Estimates from a network trained on simulations for known or invented materials

We ran ML-r2SCAN+rVV10 on TaTiO4 in P-3m1 and found that its bulk elastic modulus is 153 GPa.